Surrogate-model predictions

estimated r²SCAN+rVV10 gives a film of Fm3̄m CoSi₂(110) on Pm3̄m AuZn(111) an ideal work of separation of 2.26 J/m^2.
estimated r²SCAN+rVV10 gives P6/mmm TaB2(10-11) on Pm-3m LuMg(111) an ideal work of separation of 2.6 J/m^2.
estimated r²SCAN+rVV10 predicts that Im-3m K(100) on Fd-3m LaPt2(100) has an ideal work of separation of 1.17 J/m^2.
estimated r²SCAN+rVV10 gives Zr(0001) on X1 oxyorthosilicate-type La₂SiO₅(100) (remark: this method failed a lab check: a work of adhesion's change between two substrates) an ideal work of separation of 1.61 J/m^2.
estimated r²SCAN+rVV10 gives Pm-3m ZrRu(100) on P63/m Nb3S4(11-20) an ideal work of separation of 2.56 J/m^2.
estimated r²SCAN+rVV10 predicts that I4/mmm NbPd3(001) on Im-3m Na(100) has an ideal work of separation of 1.52 J/m^2.
estimated r²SCAN+rVV10 gives a film of Pm3̄m RuAl(110) on Pnma SrSnO₃(001) (remark: this method failed a lab check: work of separation) an ideal work of separation of 2.35 J/m^2.
estimated r²SCAN+rVV10 predicts that P21/c Pt5Se4(001) on I4/mmm TiH2(101) has an ideal work of separation of 1.59 J/m^2.
estimated r²SCAN+rVV10 gives a film of Cmcm ScGe(010) on P4₂/mnm CoGa₃(100) an ideal work of separation of 2 J/m^2.
estimated r²SCAN+rVV10 predicts that Rh(111) on rock salt-type HfC(110) (remark: this method has passed no lab check, and failed one on pairs that react) has an ideal work of separation of 5.12 J/m^2.
estimated r²SCAN+rVV10 gives P-4m2 InGaP2(112) [zincblende (110)] on Pm-3m Ca3BiN(110) an ideal work of separation of 0.89 J/m^2.
estimated r²SCAN+rVV10 predicts that a film of Pm3̄m SrTl(111) on P6/mmm ThIr₅(112̄1) has an ideal work of separation of 2.59 J/m^2.